Estimates, from a fitted model

Each compound, then its ML-estimated θ_D [K]
YSb12Os4, 273
Na2SrFe(PO4)2, 469
PtCa2, 213
Mo2Ni2C, 486
Ba0.7Sr0.3Pb3, 129
Zr5P1.68Ir1.32, 310
ScCrGe3, 330
RbTmTe2, 175
Zn2Ag3SbTe6, 168
CuCaS2, 304
Cr1.98Sn0.02O3 (R-3c), 714
La0.85Pr0.15Ga2Rh2, 232
NaMgSi4AgO10, 449
NbCoSi, 557
Co5Y3O12, 563
NaAl0.97Sn0.03Ge, 277
CdTi6Si6 (P6/mmm), 592
Yb0.9Pr0.1Nd, 137
Al2YbLi, 328
KLaSb2, 194
Ta2CeLiO7, 397
AuCo4Tm, 303
K3InAu3.75Cu1.25, 152
NiLaGe2, 345
NiGdSb, 299
Ni0.89Pd0.11, 427
LaGa4Si2Rh (P4/mmm), 337
CuTe0.94Rh2Se3.06, 193
Ce1.8La0.2C3, 337
Mn2Ge, 360
F2, 157
MnFeH, 528